Within ML-r²SCAN+rVV10, Al2SiO5 (101) (andalusite type) with an Ir (001) overlayer (remark: this method failed a lab check) is found to have a work of separation of 1.13 J/m².